Estimates, from a fitted model

For each compound: ML-estimated average atomic volume [Å³]; ML-estimated melting point [kelvins]
zirconium copper antimonide Zr₅CuSb₂: 21.1, 2000
sodium calcium vanadium oxide Na₃Ca₂VO₆: 12.90, 1500
HSrScSi₂O₇: 12.03, 1600
Er₂Ga₀.₂B₁.₈H₂O₅ (Pbam, no. 55): 10.70, 1300
intermetallic NaLi₅Pb₄ (R3m, no. 160): 22.0, 770
EuZrTcBi2O5: 16.33, 1500
CsSiPO₅: 15.34, 1300
AlB3S6: 20.2, 830